Estimates, from a fitted model

Each compound, then its ML-estimated total thermal conductivity [W/(cm K)]
SiC0.96N0.04: 1.3
YMgSb: 0.14
Na2O3: 0.030
NaGdTe2: 0.014
Cu1.95Zn1.1Sn0.48Ge0.48Se4: 0.025
Cd0.8Cu0.2S: 0.034
Rb3ZnBr5 (space group I4/mcm): 0.0064
Pr6ScAgMo2O17: 0.014
K3Tl3F8: 0.010
Ba0.19Sr0.81SnO3: 0.032
NaTiC2O5: 0.028
Rb3NbS4 (space group I-43m): 0.010
V4SiO8: 0.043
La3NbP5: 0.072
AlIn7Sb8: 0.047
Na4Cu2Si3O10: 0.034
Ba0.6Sr0.4F2 (space group Fm-3m): 0.034
NaSeSn: 0.068
KIn5S7: 0.014
MnSbSe3: 0.015
FeSiS3 (space group R-3c): 0.028
CrGaSe2: 0.028
Cu3NbS3.69Se0.31 (space group P-43m): 0.032
Ag3NbIr3.6Se0.4: 0.16